- InGeS (R-3m, #166): ML-r²SCAN+rVV10 speed of sound (transverse waves) 2.20 km/s
- Ba2Co3O8 (P-1, #2): ML-r²SCAN+U speed of sound (transverse waves) 2.77 km/s
- Ti2Ni2Ge (C2/c): ML-r2SCAN meta-GGA speed of sound (transverse waves) 2.95 km/s
- TiVAg (P4/nmm): ML-r2SCAN meta-GGA speed of sound (transverse waves) 2.51 km/s
- HfTi3As2Sb2 (P-6m2): ML-r2SCAN meta-GGA speed of sound (transverse waves) 2.92 km/s
- Hf5Mo (Cmmm, #65): ML-r2SCAN meta-GGA speed of sound (transverse waves) 1.96 km/s
- SnNCl4 (P-1): ML-r²SCAN+U+rVV10 speed of sound (transverse waves) 1.41 km/s
- Ho2Sn2S7 (Fd-3m, #227): ML-r2SCAN meta-GGA speed of sound (transverse waves) 2.74 km/s
- YCa2Pd (Cmcm, #63): ML-r2SCAN meta-GGA speed of sound (transverse waves) 1.98 km/s
- BaCaY5Al12 (R-3m, #166): ML-r2SCAN meta-GGA speed of sound (transverse waves) 3.71 km/s
- LaPt3S4 (Pm-3n, #223): ML-r2SCAN meta-GGA speed of sound (transverse waves) 2.10 km/s
- Ca3N2 (P4/mmm, #123): ML-r2SCAN meta-GGA speed of sound (transverse waves) 3.71 km/s
- Sb2OS2 (C2/m, #12): ML-r²SCAN+rVV10 speed of sound (transverse waves) 2.00 km/s
- Zr2P (P-3m1, #164): ML-r2SCAN meta-GGA speed of sound (transverse waves) 3.16 km/s
- NbNi6Sn5Ir3 (C2/m, #12): ML-r2SCAN meta-GGA speed of sound (transverse waves) 2.36 km/s
- Dy3BeCrS7 (P63): ML-r2SCAN meta-GGA speed of sound (transverse waves) 2.82 km/s
- MgMn4V5Te2O20 (P1, #1): ML-r²SCAN+U speed of sound (transverse waves) 2.67 km/s
- Y4ZnGeTe2 (R-3): ML-r²SCAN+rVV10 speed of sound (transverse waves) 2.51 km/s
- GaHf4N3 (P2/m, #10): ML-r2SCAN meta-GGA speed of sound (transverse waves) 3.21 km/s
- HgSbO3 (P21/c, #14): ML-r2SCAN meta-GGA speed of sound (transverse waves) 2.18 km/s
- TaTi2Ni7SnPd2 (R-3m, #166): ML-r2SCAN meta-GGA speed of sound (transverse waves) 2.63 km/s
- Y2GeO6 (P21/c): ML-r2SCAN meta-GGA speed of sound (transverse waves) 2.98 km/s
- PdRu2Rh2 (R-3, #148): ML-r2SCAN meta-GGA speed of sound (transverse waves) 3.41 km/s
- Ni6ZnGa (P-6m2, #187): ML-r2SCAN meta-GGA speed of sound (transverse waves) 2.92 km/s
- CoSi4 (I41/amd, #141): ML-r2SCAN meta-GGA speed of sound (transverse waves) 4.81 km/s
- Ca3Mg3AgSe2 (P-62m, #189): ML-r2SCAN meta-GGA speed of sound (transverse waves) 2.81 km/s
- Nb4CoW5 (Fdd2, #43): ML-r2SCAN meta-GGA speed of sound (transverse waves) 2.57 km/s
- CaLa4PdW2O15 (R3, #146): ML-r2SCAN meta-GGA speed of sound (transverse waves) 2.80 km/s
- C12H17NO7 (C2, #5): ML-r2SCAN meta-GGA speed of sound (transverse waves) 2.27 km/s
- CoPd2Sn4 (R-3m, #166): ML-r2SCAN meta-GGA speed of sound (transverse waves) 2.11 km/s
- NdScCu (P-62m): ML-r2SCAN meta-GGA speed of sound (transverse waves) 1.76 km/s
- Ir3Co3Ge2 (Pmmm, #47): ML-r2SCAN meta-GGA speed of sound (transverse waves) 2.65 km/s